1. amorphous Hf84Pt16 at 2.577 g/cm³: ML-DFT (r2SCAN) (remark: a learned potential made the glass) static k value 17.3